Learned estimates of DFT results for real and hypothetical materials.

We ran ML-r2SCAN+rVV10 on a-Al0.6Zr0.4O0.763N0.624 (remark: a learned potential made the glass) and found that its tensile modulus is 163 GPa.

When a-Ni10Si61B29 is calculated with ML-r²SCAN (remark: a learned potential made the glass; the modulus is about 15% above a fully relaxed glass's), the tensile modulus is 111 GPa.

We ran ML-r2SCAN+rVV10 on a-Ge13Te30S57 (remark: a learned potential made the glass) and found that its tensile modulus is 15 GPa.

When a-Sb32Te68 is calculated with ML-r2SCAN+rVV10 (remark: a learned potential made the glass), the tensile modulus is 21 GPa.

When Ti90Al10 metallic glass (at.%) is calculated with ML-r²SCAN (remark: a learned potential made the glass; the modulus is about 15% above a fully relaxed glass's), the tensile modulus is 95 GPa.

When amorphous In78Hf22 oxide is calculated with ML-r2SCAN+rVV10 (remark: a learned potential made the glass), the tensile modulus is 114 GPa.

When a-(B2O3)0.869(MgO)0.131 is calculated with ML-r2SCAN+rVV10 (remark: a learned potential made the glass), the tensile modulus is 38 GPa.

We ran ML-r2SCAN+rVV10 on a-(SiO2)0.734(La2O3)0.266 (remark: a learned potential made the glass) and found that its tensile modulus is 74 GPa.

We ran ML-r2SCAN+rVV10 on a-Sn12Bi5Ge3Se80 (remark: a learned potential made the glass) and found that its tensile modulus is 15 GPa.

When a-(SnO2)0.674(GeO2)0.202(In2O3)0.084(Al2O3)0.039 is calculated with ML-r2SCAN+rVV10 (remark: a learned potential made the glass), the tensile modulus is 117 GPa.

We ran ML-r2SCAN+rVV10 on amorphous Ga61Sn15Zn13W11 oxide (remark: a learned potential made the glass) and found that its tensile modulus is 100 GPa.

When a-(Ga2O3)0.379(HfO2)0.497(TiO2)0.124 is calculated with ML-r2SCAN+rVV10 (remark: a learned potential made the glass), the tensile modulus is 124 GPa.

We ran ML-r2SCAN+rVV10 on amorphous Hf54C34O12 at 2.130 g/cm³ (remark: a learned potential made the glass) and found that its tensile modulus is 169 GPa.

We ran ML-r2SCAN+rVV10 on a-In23Ge15Sb20Se42 (remark: a learned potential made the glass) and found that its tensile modulus is 33 GPa.

We ran ML-r2SCAN+rVV10 on amorphous Sr47S32Te12Sn9 oxide (remark: a learned potential made the glass) and found that its tensile modulus is 45 GPa.

We ran ML-r2SCAN+rVV10 on a-(TiO2)0.817(La2O3)0.183 (remark: a learned potential made the glass) and found that its tensile modulus is 105 GPa.

We ran ML-r2SCAN+rVV10 on a-Ga28Bi2Ge3Se67 (remark: a learned potential made the glass) and found that its tensile modulus is 26 GPa.

We ran ML-r2SCAN+rVV10 on a-Hf0.63Si0.37O0.8N0.8 (remark: a learned potential made the glass) and found that its tensile modulus is 156 GPa.

When a-Al0.48Sc0.26Y0.26O0.629N0.581 is calculated with ML-r2SCAN+rVV10 (remark: a learned potential made the glass), the tensile modulus is 143 GPa.

We ran ML-r²SCAN on amorphous Si59Al9Fe23Cu9 (remark: a learned potential made the glass; the modulus is about 15% above a fully relaxed glass's) and found that its tensile modulus is 142 GPa.

When a-(SnO2)0.513(GeO2)0.44(In2O3)0.047 is calculated with ML-r2SCAN+rVV10 (remark: a learned potential made the glass), the tensile modulus is 97 GPa.

When non-crystalline 65.6HfO$_2$–15.1SiO$_2$–7.5Sc$_2$O$_3$–11.8ZrO$_2$ (mol%) is calculated with ML-r2SCAN+rVV10 (remark: a learned potential made the glass), the tensile modulus is 134 GPa.

When a-Si8Te54Se38 is calculated with ML-r2SCAN+rVV10 (remark: a learned potential made the glass), the tensile modulus is 17 GPa.

When amorphous Ge6Te70S24 is calculated with ML-r2SCAN+rVV10 (remark: a learned potential made the glass), the tensile modulus is 18 GPa.